Na6Lu2Zn11O17 (space group C2/c) | ML-r2SCAN meta-GGA | ΔE(VB1–VB2): 0.004 eV
chalcopyrite Ga$_{0.5}$In$_{0.5}$Sb | ML-r2SCAN+rVV10 | ΔE(VB1–VB2): 0.000 eV
Zn4SeS3 (space group P-43m) | ML-r2SCAN meta-GGA | ΔE(VB1–VB2): 0.000 eV
BaSr$_2$MgGe$_2$ (space group P2) | ML-r2SCAN meta-GGA | ΔE(VB1–VB2): 0.036 eV
CaBeS$_2$ (space group R$\bar{3}$m) | ML-r2SCAN meta-GGA | ΔE(VB1–VB2): 0.071 eV
Y2Sc4Te9 (space group P-3c1) | ML-r2SCAN+rVV10 | ΔE(VB1–VB2): 0.020 eV
Sr$_2$GaPTe$_5$ (space group Pnnm) | ML-r2SCAN+rVV10 | ΔE(VB1–VB2): 0.001 eV
Al$_2$Sn$_2$O$_7$ (space group C2/c) | ML-r2SCAN meta-GGA | ΔE(VB1–VB2): 0.012 eV
MgBiSe$_2$F (space group P4/nmm) | ML-r2SCAN+rVV10 | ΔE(VB1–VB2): 0.000 eV
Y$_2$Sc$_4$Te$_3$Se$_6$ (space group Imm2) | ML-r2SCAN+rVV10 | ΔE(VB1–VB2): 0.131 eV
CuScGe$_2$S$_5$ (space group Cmc2$_1$) | ML-r2SCAN meta-GGA | ΔE(VB1–VB2): 0.056 eV
H$_{28}$C$_{24}$Se$_3$SN$_8$O$_8$ (space group C2/c) | ML-r2SCAN+rVV10 | ΔE(VB1–VB2): 0.006 eV
C$_8$H$_{14}$N$_6$S$_2$Zn (space group P$\bar{1}$) | ML-r2SCAN+rVV10 | ΔE(VB1–VB2): 0.028 eV
Pa(SO4)2Cl (space group P-3m1) | ML-r2SCAN meta-GGA | ΔE(VB1–VB2): 0.005 eV
Y$_4$Lu$_2$Si$_6$O$_{21}$ (space group P$\bar{1}$) | ML-r2SCAN meta-GGA | ΔE(VB1–VB2): 0.015 eV
La$_6$ScCrP$_2$S$_{15}$ (space group P2$_1$) | ML-r2SCAN meta-GGA | ΔE(VB1–VB2): 0.006 eV
AgGa(SO$_4$)$_2$ (space group C2/m) | ML-r2SCAN meta-GGA | ΔE(VB1–VB2): 0.182 eV
Si8H8O2 (space group P212121) | ML-r2SCAN+rVV10 | ΔE(VB1–VB2): 0.000 eV
CoSb$_3$S$_3$O$_3$ (space group P2$_1$) | ML-r2SCAN+rVV10 | ΔE(VB1–VB2): 0.026 eV
SrLiH$_{10}$C$_2$N$_7$ (space group Pnma) | ML-r2SCAN meta-GGA | ΔE(VB1–VB2): 0.000 eV
C$_{12}$H$_{14}$I$_2$O$_4$SZn (space group P$\bar{1}$) | ML-r2SCAN+rVV10 | ΔE(VB1–VB2): 0.083 eV
LaNb$_3$O$_9$ (space group P2$_1$/m) | ML-r2SCAN meta-GGA | ΔE(VB1–VB2): 0.002 eV
Sn$_2$TeI$_2$ (space group R$\bar{3}$m) | ML-r2SCAN+rVV10 | ΔE(VB1–VB2): 1.342 eV
CaBr2 (space group P-3m1) | ML-r2SCAN+rVV10 | ΔE(VB1–VB2): 0.296 eV
RbLuCr$_2$O$_8$ (space group C2/m) | ML-r2SCAN meta-GGA | ΔE(VB1–VB2): 0.062 eV
Rb$_3$Tm$_2$Ag$_4$Br$_{13}$ (space group Imm2) | ML-r2SCAN+rVV10 | ΔE(VB1–VB2): 0.069 eV
LaScF6 (space group Fm-3m) | ML-r2SCAN meta-GGA | ΔE(VB1–VB2): 0.001 eV
RbAuBr$_2$Cl$_2$ (space group C2/c) | ML-r2SCAN+rVV10 | ΔE(VB1–VB2): 0.003 eV
Na$_2$Y$_3$KO$_6$ (space group C2/m) | ML-r2SCAN+rVV10 | ΔE(VB1–VB2): 0.004 eV
Cu$_2$AlBTe$_4$ (space group I$\bar{4}$) | ML-r2SCAN meta-GGA | ΔE(VB1–VB2): 0.013 eV
C11H11BF2O3Se (space group P-1) | ML-r2SCAN+rVV10 | ΔE(VB1–VB2): 0.075 eV
KLiHgTe$_2$ (space group I$\bar{4}$m2) | ML-r2SCAN+rVV10 | ΔE(VB1–VB2): 0.004 eV